Task: estimate the ML-r2SCAN+rVV10 result for Zr0.55Al0.19Sc0.18Hf0.08O0.81N0.67 glass (remark: a learned potential made the glass).
Answer: energy of formation -2.67 eV atom⁻¹

Task: estimate the ML-r2SCAN+rVV10 result for amorphous Co76Ta16P8 oxide (remark: a learned potential made the glass).
Answer: energy of formation -2.09 eV atom⁻¹

Q: What does ML-r2SCAN+rVV10 give for Si0.68Al0.24B0.08O1.45N0.26 glass (remark: a learned potential made the glass)?
A: The energy of formation is -2.63 eV atom⁻¹.

Task: estimate the ML-r2SCAN+rVV10 result for TiO2–HfO2–Nb2O5 glass (75.6 mol% TiO2, 20.7 mol% HfO2, 3.6 mol% Nb2O5) (remark: a learned potential made the glass).
Answer: energy of formation -3.36 eV atom⁻¹